| Compound | Method | Remark | Hole barrier from the first layer into the second [eV] |
|---|---|---|---|
| Hg0.625Cd0.375Te/Hg0.6875Zn0.3125Se0.0625Te0.9375 interface on CdS(001) | ML-HSE06 + spin-orbit coupling | this method failed a lab check | 0.1 |
| Al0.75Ga0.25As/ZnS0.25Te0.75 on GaAs(001) | ML-HSE06 + spin-orbit coupling | this method failed a lab check | -0.4 |
| Al0.75Ga0.25As0.5P0.5/gallium arsenide interface on GaAs(001) | ML-HSE06 + spin-orbit coupling | this method failed a lab check | -0.6 |
| Al0.625Ga0.375Sb/GaAs on InAs(001) | ML-HSE06 + spin-orbit coupling | this method failed a lab check | 0.0 |
| CdS0.9375Se0.0625/In0.25Al0.75As on In0.75Al0.25As(001) | ML-HSE06 + spin-orbit coupling | this method failed a lab check | -1.1 |
| In0.5Ga0.5As0.125P0.875/gallium arsenide interface on InAs(001) | ML-HSE06 + spin-orbit coupling | this method failed a lab check | -0.3 |
| In0.625Ga0.375Sb/In0.375Al0.4375Ga0.1875Sb on InP(001) | ML-HSE06 + spin-orbit coupling | this method failed a lab check | 0.3 |
| Si0.78125Ge0.21875/Si0.5625Ge0.4375 interface on Si0.75Ge0.25(001) | ML-HSE06 + spin-orbit coupling | this method failed a lab check | -0.2 |
| Al0.5625Ga0.4375As/AlP0.5625Sb0.4375 interface on GaAs0.5P0.5(110) | ML-HSE06 + spin-orbit coupling | this method failed a lab check | -0.3 |
| Zn0.8125Cd0.1875S/GaP0.6875Sb0.3125 interface on GaAs(001) | ML-HSE06 + spin-orbit coupling | this method failed a lab check | -1.6 |
| gallium phosphide/In0.25Al0.375Ga0.375P interface on GaP(001) | ML-HSE06 + spin-orbit coupling | this method failed a lab check | 0.1 |
| silicon/Si0.9375Ge0.0625 interface on Si0.75Ge0.25(001) | ML-HSE06 + spin-orbit coupling | this method failed a lab check | 0.0 |
| CdS0.9375Te0.0625/In0.5625Al0.4375P interface on InP(001) | ML-HSE06 + spin-orbit coupling | this method failed a lab check | -0.6 |
| Al0.75Ga0.25N/MgO on GaN(10−10) | ML-HSE06 + spin-orbit coupling | this method failed a lab check | 0.4 |
| gallium arsenide/AlAs0.3125P0.6875 interface on In0.3125Al0.6875P(110) | ML-HSE06 + spin-orbit coupling | this method failed a lab check | 1.0 |
| In0.5Al0.3125Ga0.1875As/AlAs0.5625Sb0.4375 interface on InP(110) | ML-HSE06 + spin-orbit coupling | this method failed a lab check | -0.1 |
| In0.1875Al0.6875Ga0.125N/aluminum nitride interface on GaN(0001) | ML-HSE06 + spin-orbit coupling | this method failed a lab check | 0.2 |
| In0.875Ga0.125As/gallium arsenide interface on Al0.8125Ga0.1875Sb(001) | ML-HSE06 + spin-orbit coupling | this method failed a lab check | -0.3 |
| In0.1875Al0.8125As/GaAs0.8125Sb0.1875 interface on GaAs(001) | ML-HSE06 + spin-orbit coupling | this method failed a lab check | -0.7 |
| aluminum antimonide/GaAs0.0625Sb0.9375 interface on In0.375Al0.625Sb(110) | ML-HSE06 + spin-orbit coupling | this method failed a lab check | -0.5 |
| In0.4375Al0.375Ga0.1875As0.875Sb0.125/Hg0.5625Mg0.4375S on GaSb(001) | ML-HSE06 + spin-orbit coupling | this method failed a lab check | 1.0 |
| Hg0.4375Cd0.5625S0.0625Se0.9375/ZnTe on In0.5Al0.5Sb(001) | ML-HSE06 + spin-orbit coupling | this method failed a lab check | -0.4 |
| InAs/In0.125Al0.5Ga0.375Sb on GaSb(001) | ML-HSE06 + spin-orbit coupling | this method failed a lab check | -0.4 |
| zinc selenide/Al0.9375Ga0.0625As0.75Sb0.25 interface on Si(001) | ML-HSE06 + spin-orbit coupling | this method failed a lab check | -1.0 |